Estimates, from a fitted model

# ML-estimated relative permittivity; ML-estimated E_g [electron volts]; ML-estimated mean atomic volume [Å^3]
Ni3SeS6: 12.0 0.48 16.27
InCa4B3O10: 10.2 5.16 12.05
Pb2CaSr2O7: 18.8 2.15 14.54
Tl3Bi2Br9: 22.8 2.50 33.9
Fe3Gd2K12O12: 9.9 2.36 19.38
SnCaBa3O6: 16.1 3.96 16.69
Cr0.16Re0.84O2: 20.3 0.60 10.64
Gd2CaBaO5: 22.5 4.85 15.77